Machine-learning estimates, not calculations

A-La2O3, nearest-neighbour pair of one Al atom in place of a host La atom and a single Li interstitial by surrogate HSE06 (remark: shallow levels aren't counted) => location of ε(+1/0) above the valence band edge 4.75 eV
hafnon, HfSiO4, sodium atom occupying a silicon site next to nickel substituting for hafnium by surrogate HSE06 (remark: shallow levels aren't counted) => E(-5/-6) − E_VBM 7.14 eV
zircon-type ZrSiO4, nearest-neighbor pair of a Re_Si substitution and a Mg_Zr substitution by ML-estimated HSE06 (remark: shallow levels aren't counted) => transition level above valence band (+1/0) 2.98 eV
monoclinic HfO2 (P21/c), Ta_Hf-W_Hf complex by ML-estimated HSE06 (remark: shallow levels aren't counted) => transition level above valence band (+2/+1) 3.28 eV
diamond cubic Si (Fd-3m), La_Si-Se_Si complex by ML-estimated HSE06 (remark: shallow levels aren't counted) => position of the +1/0 level above the VBM 0.96 eV
wurtzite AlN, nearest-neighbor pair of a Na interstitial and an O_N substitution by ML-predicted HSE06 (remark: shallow levels aren't counted) => energy of the +2/0 transition above the valence band top 4.11 eV
diamond, Na interstitial beside Cl replacing a C atom by ML-HSE06 (remark: shallow levels aren't counted) => +1/0 thermodynamic level (from VBM) 3.09 eV
rock-salt MgO, nearest-neighbor pair of Na in place of one Mg atom and substitutional In on the Mg sublattice by estimated HSE06 (remark: shallow levels aren't counted) => transition level above valence band (0/-1) 6.5 eV
beta-Si3N4, Sn_Si substitutional defect adjacent to Sr on the Si sublattice by ML-predicted HSE06 (remark: shallow levels aren't counted) => (0/-1) level measured from the valence band maximum 1.75 eV
α-quartz SiO2, substitutional Lu on the Si site in the first coordination shell of C occupying one Si site by surrogate HSE06 (remark: shallow levels aren't counted) => thermodynamic 0/-1 level above the valence band 2.32 eV
4H-silicon carbide, complex of a substitutional indium impurity at the silicon site and the vanadium interstitial by surrogate HSE (remark: shallow levels aren't counted) => (0/1-) acceptor level above the valence band 2.81 eV